1. manganese sulphate (space group C2/m): ML-r²SCAN+U and HSE06 ε(0) 7.8
2. TiAl<sub>3</sub>/Si(111) contact, with interfacial Pd: ML-r²SCAN with HSE06 band edges (remark: this method failed a lab check) n-SBH 0.49 eV
3. Br<sub>5</sub>Cs<sub>2</sub>In (space group I4mm): ML-r²SCAN and r²SCAN+rVV10 ε(0) 6.21
4. amorphous Si<sub>33.2</sub>Y<sub>1.7</sub>O<sub>57.3</sub>N<sub>7.8</sub>: ML-r2SCAN (remark: a learned potential made the glass) estimated gap with tail states 4.00 eV